None of the values below was calculated or measured; each is a machine-learned estimate of what the named method would yield. Some random noise has been added.

The predicted separation energy per unit area (after relaxation, impurity kept on the side that minimizes the energy) for the Al3Sc(111)/MgF2(110) (rutile structure) interface with F at a coverage of 0.19 ML (remark: not checked against measurements), using ML-predicted r2SCAN, is 0.4 J/m².
For the impurity-modified work of separation of Al(111) deposited over H impurities at 1.2e15 cm⁻² on CrB-type TaB(111) (remark: not checked against measurements), ML-predicted r2SCAN yields 1.3 J/m2.
For the interface between Rh(111) and OsO2(101) (rutile structure) containing N at a dose of 1.1e15 cm^-2 (remark: this method has passed no lab check, and failed one on pairs that react), ML-predicted r2SCAN+rVV10 gives the relaxed work of separation as about 0.7 J/m².
Estimated work of separation (relaxed, with the impurity staying on whichever surface gives the lower energy) for a film of Rh(111) on Pt-ended delafossite-type PtCoO2(0001) with 0.57 ML of N at the interface (remark: this method has passed no lab check, and failed one on pairs that react) (ML-predicted r2SCAN+rVV10): 4.05 J/m2.
This section concerns the Cu(111)-on-rock salt-type CaO(001) interface carrying B at a coverage of 1/2 ML (remark: this method failed a lab check: a work of adhesion's change between two substrates), whose interfacial work of separation in ML-predicted r2SCAN+rVV10 is 2.1 J/m2.
The ML-predicted r2SCAN relaxed film-substrate work of separation for Rh(111) on Pt-ended PtCoO2(0001) (delafossite structure) with 6.3e14 N atoms per square centimetre where the two meet (remark: not checked against measurements) is about 3.7 J/m2.
Using ML-predicted r2SCAN+rVV10, we find that the relaxed work of separation (cost per unit area of detaching the film, with the impurity on the more favourable face) for the interface between Pt(111) and tetragonal zirconia-type HfO2(101) containing 4.5 atoms/nm² of F (remark: this method failed a lab check: a work of adhesion's change between two substrates) is 1.6 J/m².
